| compound | symmetry | system | theory | remark | result |
|---|---|---|---|---|---|
| NaLuPo2 | #166 | for T = 300 K | ML-r2SCAN+rVV10 | - | lattice thermal conductivity κ_pure of isotopically pure material 2.08 W/mK |
| Fe2Pd3Pt4 | #6 | - | ML-r²SCAN | - | unscreened plasma frequency 4.78 eV |
| Ta(110) bonded to CdF2(110) (fluorite type) | - | - | ML-r2SCAN+rVV10 with HSE06 band edges | - | n-type SBH -0.02 eV |
| amorphous ZrO2–Mg3La interface, with 4.5 O/nm² at the interface | - | - | ML-r²SCAN | a learned potential made the glass | unrelaxed Wad 3.54 J/m2 |
| LiSbTeO6 | P-31c | - | ML-r2SCAN+rVV10 | - | ΔHf -1.49 eV atom⁻¹ |
| RbVP2S7 | #5 | (110) surface, from the bulk band edges | ML-r2SCAN+rVV10 | - | valence band maximum below the vacuum level 5.34 eV |
| Cu6Hg3As4S12 | #146 | B at the As position (B_As), under the most favorable growth conditions for the defect | ML-r2SCAN with HSE06 band edges | further charges may be stable | defect formation energy with EF halfway between the VBM and CBM 1.58 eV |
| In0.8125Ga0.1875Sb/In0.5625Al0.4375As on In0.625Al0.375As(001) | - | - | ML-HSE06 with spin–orbit coupling | this method failed a lab check | conduction-band offset (second layer minus the first layer) -0.08 eV |